Predictions of a model fitted to DFT:

compound, symmetry, functional, result
DyIrGa, "P-62m, No. 189", ML-r²SCAN, elastic tensor component C44 57.2 GPa
Pd6Zn2Ag, "Fmmm, No. 69", ML-r²SCAN, ρλ 10.4 ×10⁻¹⁶ Ω m²